Estimated by a model fitted to DFT

4H-SiC, 1NN complex of F at a site normally held by C with substitutional Mg on the Si site by estimated HSE06 (remark: shallow levels aren't counted) => thermodynamic charge transition level (+1/0) from the valence band 1.83 eV
zinc-blende InP, complex of the Cl interstitial and C on the P sublattice at nearest-neighbour separation by ML-predicted HSE06 => neutral complex dissociation energy 1.96 eV
HfZrO4 [Pc], Cd occupying one Zr site next to an interstitial H atom, an ordered alloy by surrogate HSE06 (remark: shallow levels aren't counted) => transition level above valence band (-1/-3) 4.34 eV
wurtzite AlN, Ca_Al-Mn_i pair by ML-HSE06 => binding energy associated with Ca_Al(-1) + Mn_i(+2) → Ca_Al–Mn_i(+1) 1.58 eV
hexagonal BN, vanadium at an interstitial site next to a B antisite on the N site by surrogate HSE06 => E_b (isolated defects minus complex) for B_N[-1] + vanadium_i[0] ⇌ (B_N–vanadium_i)[-1] 3.88 eV
β-Ga2O3, Br_O–V_O complex [+1] by ML-r2SCAN => long-range migration barrier 3.6 eV
cubic Sc2O3 [Ia-3], S on O's site next to Te on O's site by ML-predicted HSE06 (remark: shallow levels aren't counted) => 0/-2 charge-state transition energy above the VBM 5.48 eV
rutile (TiO2), Li_Ti-Mn_i pair by estimated HSE06 => binding energy evaluated at mid-gap 0.98 eV